Approximate values: calculated results with some random noise added.

Approximate r2SCAN | C migration by the interstitial mechanism in ZrSiO4 (I41/amd, zircon-type, charge -2) | migration barrier (along [1 0 0]) | about 1.94 eV
The approximate PBE0 result for the transition level above valence band (-4/-5) of a complex of an yttrium atom occupying a hafnium lattice site and a tantalum atom occupying a hafnium lattice site (Y_Hf–Ta_Hf) in o-hafnium dioxide (Pca2₁, No. 29) (remark: some electrons of Ta_Hf–Y_Hf(-4) may be the host's own; some electrons of Ta_Hf–Y_Hf(-5) may be the host's own; Ta_Hf–Y_Hf(-5) may not be converged) is about 6.06 eV.
Note that the approximate r2SCAN migration barrier (in all three dimensions) for diffusion of interstitial silver in monoclinic zirconium oxide (singly positive) is 2.29 eV.
Note on In on Ge's site next to interstitial O in diamond-cubic Ge (Fd-3m): binding energy (positive if they attract) (between neutral defects) with approximate HSE06 is 0.06 eV.
For vacancy-mediated vanadium diffusion on the tantalum sublattice in bcc tantalum metal, approximate r2SCAN gives the vacancy formation energy as 2.78 eV.
The approximate r2SCAN+rVV10 with HSE06 band edges functional places the hole barrier from the lower sheet into the upper for Mo₀.₅W₀.₅Se₂/MoTe₂ bilayer (remark: this method failed a lab check: barrier for holes) at 0.8 eV.
In approximate r2SCAN, the migration barrier (in all three dimensions) associated with diffusion of interstitial cobalt in bixbyite indium sesquioxide (doubly positive, unpaired electrons: 3) is about 0.4 eV.
Next is the Ru (112̄1) GB with S_i (site 1) + S_i (site 2) + S_Ru (loose site) + S_Ru (tight site), where approximate r2SCAN puts the segregation energy per defect at about -2.11 eV.
At the approximate r2SCAN+rVV10 with HSE06 band edges level, the electron barrier from the lower sheet into the upper for MoTeSe on HfSe2 is about 0.53 eV.
In the case of a complex of the oxygen self-interstitial and a chlorine atom occupying an oxygen lattice site (Oᵢ–Cl_O) in alpha-aluminium oxide, the binding energy (positive if they attract) (Cl_O(+1) + O_i(0) → Cl_O–O_i(+1)) from approximate HSE06 is about 0.58 eV.
